ML-r2SCAN+rVV10 with HSE06 band edges gives P63/mcm Sc5Ge3(10-10) on P63mc AlN(0001)B, fit 3 (remark: this method failed a lab check) an Ec − EF at the interface of 1.94 eV. ML-r2SCAN predicts that amorphous SiO2/HfO2 with a mixed-oxide dipole layer (50% In, 50% Lu) (remark: a learned potential made the glass; this method failed a lab check; the HfO2 is largely crystalline) has a ΔVt of -0.171 V. ML-r2SCAN gives a (0001)-oriented surface of hexagonal Zn3Sc (space group P-6m2) a surface formation energy of 1.25 J/m². ML-r2SCAN gives a (001)-oriented surface of monoclinic SrTeO3 (space group P21/m) (from the bulk band edges) an ionization potential of 5.35 eV. ML-r2SCAN gives ZrTaN3 (space group P1) a high-frequency relative permittivity of 10.4. ML-r2SCAN+D3 predicts that melt-quenched amorphous Sb31Se14S55 (remark: a learned potential made the glass) has an estimated band gap Eg excluding band-tail states of 1.40 eV. ML-r2SCAN predicts that melt-quenched amorphous (SiO2)0.86(TiO2)0.14 (remark: a learned potential made the glass) has an E_form of -2.94 eV per atom. ML-r2SCAN predicts that Y and Cu on each other's sites in Y4Cu5Zn3 (space group Pm) (charge: 0) has a swap energy ΔE_swap for two nearby atoms of 1.87 eV. ML-r2SCAN predicts that a dilute Rh solute in La (space group P63/mmc) has a solution energy relative to the elemental solute of -0.70 eV. ML-r2SCAN gives tetragonal Al8V3Zn5Rh4 (space group I4mm) a plasma frequency of 2.19 eV. ML-r2SCAN predicts that a neutral O vacancy in GeIrO4 (space group P-421m) (O-rich) has a formation energy E_f of 3.71 eV. ML-r2SCAN+rVV10 gives a (10-1)-oriented surface of triclinic GaI2Br (space group P1) a surface formation energy of 0.16 J/m². ML-r2SCAN gives a-Ni60Mo30La10 (at.%) (remark: a learned potential made the glass; the modulus is about 15% above a fully relaxed glass's) a tensile modulus of 107 GPa. ML-r2SCAN gives a (311)-oriented surface of orthorhombic Ag8PbMg16CdGa6S32 (space group P222) a surface formation energy of 0.59 J/m². ML-r2SCAN+rVV10 with HSE06 band edges predicts that Sn at the Sb position in monoclinic SbNaO2 (space group P21/m) (in the growth environment that most promotes this defect) (remark: further charges may be stable) has a formation energy with the Fermi level at midgap of 1.09 eV. ML-HSE06 with spin–orbit coupling predicts that the CdS1−xTex (x = 0.25)/ZnxMg1−xS (x = 0.6875) interface, (001) orientation, at the in-plane lattice constant of GaAs (remark: this method failed a lab check) has a VBM of CdS0.75Te0.25 relative to Zn0.6875Mg0.3125S of 1.06 eV. ML-r2SCAN on a learned potential's paths gives V_Ga migration in hexagonal NbGa3 (space group P-6m2) (path: the easiest) a diffusion barrier of 0.46 eV. ML-r2SCAN+rVV10 gives ML BiOCl in contact with Au(111) an unrelaxed separation energy per unit area of 0.38 J/m². ML-r2SCAN predicts that Al2O3 covered by MoIr (remark: a learned potential made the glass) has an unrelaxed interfacial separation energy per unit area of 2.24 J/m². ML-r2SCAN gives tetragonal Mn4P6ON12 (space group P-4) a static k value of 9.4. ML-r2SCAN predicts that AgScO2 (space group R3m) has a hole effective mass mh* of 1.92 mₑ. ML-r2SCAN predicts that tetragonal LaMg3Co2Ni2Pd6 (space group P4/mmm) has an enthalpy of formation of -0.39 eV per atom. an ML model of an optimally tuned hybrid with spin-orbit coupling predicts that monoclinic Zn20Al19As18P3S20 (space group Cm) has an estimated VBM–CBM gap of 1.99 eV. ML-r2SCAN+rVV10 predicts that amorphous Se oxynitride with 68% N (remark: a learned potential made the glass) has a volumetric mass density of 3.78 g/cm3.